Surrogate-model predictions

1. GaSe (0001) [P-6m2]/MgO2H2 (0001) [P-3m1] interface: ML-predicted r2SCAN+rVV10 work of separation 0.2 J/m²
2. Ti4O5 (001) [I4/m]/Mo (100) [Im-3m] interface: ML-predicted r2SCAN+rVV10 work of separation 3.4 J/m²
3. CoAl (110)–β-silicon nitride-type Si3N4 (0001) interface: ML-predicted r2SCAN+rVV10 (remark: this method failed its lab check) work of separation 2.3 J/m²
4. Cu3TaSe4 (100) [P-43m]/KZnF3 (100) [Pm-3m] interface: ML-predicted r2SCAN+rVV10 work of separation 0.7 J/m²
5. Fm-3m Li2S(110) on Fd-3m Mg2GeO4(110): ML-predicted r2SCAN+rVV10 work of separation 1.8 J/m²
6. LaCuO2 (11-20) [R-3m]/SrAgP (10-12) [P6_3/mmc] interface: ML-predicted r2SCAN+rVV10 work of separation 0.9 J/m²
7. CuAu (101)–OsB2 (210) interface: ML-predicted r2SCAN+rVV10 (remark: this method has passed no lab check, and failed one on pairs that react) work of separation 2.7 J/m²
8. Al (111) [Fm-3m]/CuSe2 (010) [Pnnm] interface: ML-predicted r2SCAN+rVV10 work of separation 1.4 J/m²
9. YP (100) [Fm-3m]/YPt3 (110) [Pm-3m] interface: ML-predicted r2SCAN+rVV10 work of separation 3.2 J/m²
10. P21212 Pd7Se4(100) on Cmcm Y3Ge4(001): ML-predicted r2SCAN+rVV10 work of separation 2.9 J/m²
11. TaAs (001) [I4_1md]/PtAl (100) [P2_13] interface: ML-predicted r2SCAN+rVV10 work of separation 4.1 J/m²
12. ScPt3 (100) [Pm-3m]/TaSi2 (0001) [P6_422] interface: ML-predicted r2SCAN+rVV10 work of separation 4.7 J/m²
13. Nb3Sn (100) [Pm-3n]/Gd3NbO7 (010) [Cmcm] interface: ML-predicted r2SCAN+rVV10 (remark: this method failed a lab check: work of separation) work of separation 1.6 J/m²
14. CoSi2 (110) [Fm-3m]/Na3Sb (0001) [P6_3/mmc] interface: ML-predicted r2SCAN+rVV10 (remark: this method failed a lab check: work of separation) work of separation 0.8 J/m²
15. ScSi (010) [Cmcm]/CaGa4O7 (110) [C2/c] interface: ML-predicted r2SCAN+rVV10 (remark: this method failed a lab check: work of separation) work of separation 2.3 J/m²
16. Ti3Ge (101) [I-4]/CoSi2 (110) [Fm-3m] interface: ML-predicted r2SCAN+rVV10 work of separation 3.7 J/m²
17. Zr3Al3C5 (0001) [P6_3/mmc]/MoSe2 (0001) [P6_3/mmc] interface: ML-predicted r2SCAN+rVV10 (remark: this method failed a lab check: work of separation) work of separation 1.5 J/m²
18. TmMg (100) [Pm-3m]/Cu6Sn5 (001) [C2/c] interface: ML-predicted r2SCAN+rVV10 work of separation 2.9 J/m²
19. HfGe2 (010) [Cmcm]/Ca2Si (001) [Pnma] interface: ML-predicted r2SCAN+rVV10 (remark: this method failed a lab check: work of separation) work of separation 1.6 J/m²
20. Rh (001)–NbC (001) interface: ML-predicted r2SCAN+rVV10 (remark: this method has passed no lab check, and failed one on pairs that react) work of separation 3.9 J/m²
21. NdB6 (111) [Pm-3m]/Co2MnSi (111) [Fm-3m] interface: ML-predicted r2SCAN+rVV10 work of separation 3.1 J/m²
22. Li2Te (110) [Fm-3m]/Ca4P2O (001) [I4/mmm] interface: ML-predicted r2SCAN+rVV10 work of separation 0.7 J/m²
23. CoSi2 (110) [Fm-3m]/TaB (010) [Cmcm] interface: ML-predicted r2SCAN+rVV10 work of separation 4.7 J/m²
24. Ba3SnO (100) [Pm-3m]/Ti3AlC2 (0001) [P6_3/mmc] interface: ML-predicted r2SCAN+rVV10 work of separation 2.1 J/m²
25. Ag (100) [Fm-3m]/CrB (021) [Cmcm] interface: ML-predicted r2SCAN+rVV10 work of separation 2.8 J/m²
26. Pt3Ge (101) [I4/mcm]/FeP2 (010) [Pnnm] interface: ML-predicted r2SCAN+rVV10 (remark: this method failed a lab check: work of separation) work of separation 2.9 J/m²
27. GaAs (100) [F-43m]/TmOI (001) [P4/nmm] interface: ML-predicted r2SCAN+rVV10 work of separation 0.4 J/m²
28. P63/mmc V2GaC(10-10) on Fm-3m NbN(100): ML-predicted r2SCAN+rVV10 work of separation 1.4 J/m²
29. R3c BiFeO3(11-20) on F-43m AlSb(110): ML-predicted r2SCAN+rVV10 work of separation 1.7 J/m²
30. Ru (10-11) [P6_3/mmc]/BaMg2P2 (0001) [P-3m1] interface: ML-predicted r2SCAN+rVV10 (remark: this method failed a lab check: work of separation) work of separation 2.4 J/m²